Rough figures, taken from calculations and perturbed at random.

Approximate r²SCAN+rVV10 with HSE06 band edges puts the conduction-band offset (Bi2Te2S minus Zn2SiO4) for the Bi2Te2S(0001)/Zn2SiO4(21-31) heterojunction at about -2.71 eV.
The approximate r²SCAN+rVV10 with HSE06 band edges n-type barrier height for Cmcm CaTi2O4(001) on P-31m BaSb2O6(11-20) (remark: this method failed a lab check: a barrier's change between two metals on one substrate) is about 0.65 eV.
For In migration by the interstitial mechanism in SnO (P4/nmm, tetragonal, charge +1), the upper-bound migration barrier for 3D percolation at the approximate r2SCAN level of theory is about 1.3 eV.
For reference, the approximate HSE06 E(solute at interface) − E(solute in bulk Si0.75Ge0.25) for Cu_i at the Si/Si0.75Ge0.25(001) heterointerface (incorporated dose: 1.66x10^14 at/cm2) (remark: the alloy is an ordered stand-in) is about -0.2 eV.
